Estimates, from a fitted model

For each compound: ML-estimated bandgap [electron volts]; ML-estimated Young's modulus [GPa]
PdCl4 (palladium(IV) chloride): 1.42, 20.5
GaP0.21Sb0.79: 0.89, 89
LiIn3Se5: 2.02, 39.1
LaErCr2O9: 2.55, 87
DyGdS3: 2.13, 92
PrSCl: 2.94, 79
Pr3TeBr3O6: 3.39, 86
monoclinic NaEuAs2H4CO7 (space group P2_1/c): 3.29, 48.0
Ga3AgTe5: 1.19, 48.9
Nd1.9Ce0.1Ru2O7 (space group Fd-3m): 0.33, 193
Bi0.1La1.9MnSe2O2: 1.49, 90
Ge2P2O4Se: 3.01, 41.3
Cr2Pb2S5: 0.73, 82
SnB1.9Sc0.1O3F2: 4.85, 105
rhombohedral Ca3Co2S6 (space group R-3c): 1.17, 72
AgSmGeS4: 2.55, 59
tetragonal SrP4In2Ge4 (space group I-42m): 0.98, 84
BaNdCuS3: 2.23, 76
CsAlI4 (caesium tetraiodoaluminate): 4.37, 10.8
AlBiTeI4: 1.37, 18.2
tetragonal Ba1.6Sr2Ca0.4BeAs2O2 (space group I4/mmm): 1.48, 83
Sr2Ge0.4Si0.6: 0.96, 44.3
Cu1.52Ag0.48ZnSnS4: 1.49, 72
SnS0.7O0.3 (space group P4/nmm): 0.91, 52